# Learned estimates of DFT results for real and hypothetical materials (not simulated directly)

formula & space group & theory & result \\
\hline
Rb2La3Cu2Mo6F39 & P2/m & ML-r²SCAN+U & maximum spin moment within an atomic sphere 1.2 Bohr magnetons \\
Zn2YTaN4 & Pmn21 & ML-r2SCAN & mean energy of the longitudinal polar phonons 67 meV \\